Output of a DFT surrogate (not simulated directly):

We ran ML-r2SCANh on CuErBaS$_{3}$ (Cmcm) and found that its density is 5.67 g/cm³. When TiHf5Zn6 (P4/mbm) is calculated with ML-DFT (r2SCAN), the sunlight absorbed by an opaque piece is 43.6 %. We ran ML-DFT (r2SCAN) on NiInSn (F-43m) and found that its interband ε2 (1 eV) is 8.7. When LaTiB2 (Pmc21) is calculated with ML-DFT (r2SCAN), the density is 5.62 g/cm³.